Estimates, from a fitted model

compound | ML-estimated band gap energy [eV]
Rb$_2$TiB$_4$O$_9$ = 3.71
As$_{0.8}$P$_{0.2}$I$_3$ = 2.18
P2$_1$/c Ba$_2$Ca$_2$Al$_4$O$_{10}$ = 5.78
Au$_{0.75}$Ga$_{0.25}$PO$_4$ = 2.50
Sr$_{0.94}$Ba$_{0.06}$O = 5.45
Gd$_3$ScW$_2$O$_{12}$ = 4.10
BrCl$_3$Fe$_4$O$_4$ = 2.30
K$_2$CuCl$_2$Br$_2$ = 1.84
Sc$_6$IrSe$_{12}$ = 0.80
Te0.25Mo0.75O2 = 1.57
LiY(IO$_3$)$_4$ = 4.41
Cu$_3$NbS$_{3.86}$Se$_{0.14}$ = 2.55
Sr$_{1.9}$Mg$_{0.1}$ScSbO$_6$ = 3.84
CsSbSe4 = 1.72
Cs$_2$ZrBr$_2$Cl$_4$ = 4.05
F-43m Al0.53Ga0.47As = 2.05
LiFeSe0.08S1.92 = 1.16
Gd$_{1.18}$Sc$_{0.82}$O$_3$ = 5.75
Cu$_7$GeO$_5$I = 1.94
La2.9Y0.1AlZnS7 = 3.02
C2/c KSi$_{1.97}$Sn$_{0.03}$P$_3$ = 1.62
Al$_{0.24}$In$_{0.76}$P = 1.98
Sn0.79Ge0.21Se = 0.90
Rb$_6$Yb$_2$Dy$_3$Cl$_{21}$ = 3.85